Formula & Symmetry & Theory & Remark & Predicted gap slope with log volume [eV] \\
\hline
InAgSeSO8 & C2/m & ML-DFT-r2SCAN & - & 0.24 \\
LiZn3GaS5 & P1 & ML-r²SCAN+rVV10 & - & -4.56 \\
CrZrNbO6 & P42nm & ML-r²SCAN+U & - & 1.66 \\
rock-salt HoN & - & ML-DFT-r2SCAN & 4f levels left out & 2.62 \\
Ca3V4Co3B3O18 & C2/c & ML-r²SCAN+U & - & 1.36 \\
PtSiSb & Pbca & ML-DFT-r2SCAN & - & -1.99 \\
TaO2Cl & Cc & ML-DFT-r2SCAN & - & -0.90 \\
barium hafnium bismuth oxide (Ba4HfBi2O10) & P1 & ML-DFT-r2SCAN & - & 0.16 \\
Ba4Co2NbMoO12 & Cmmm & ML-r²SCAN+U & - & 3.22 \\
NaLi3O2 & Ibam & ML-DFT-r2SCAN & - & -6.70 \\
aluminum indium bismuth arsenide (Al16In7BiAs24) & P2 & ML-r²SCAN+rVV10 & - & -1.43 \\
C2H8Br3NiNSe & P-1 & ML-r²SCAN+rVV10 & - & 0.79 \\